# Predictions of a model fitted to DFT for known or invented materials (not calculations)

The (311) surface of Sr6Zr9N16 (C2/m) was studied in ML-DFT (r2SCAN), where its surface energy per unit area equals 1.0 J/m². NaSbO3/BiAl0.25Sc0.75O3 on AgNbO3(001) was studied in an ML model of a dielectric-dependent hybrid + spin-orbit coupling (remark: this method failed a lab check), where its Ec(second layer) - Ec(first layer) equals 1.8 eV.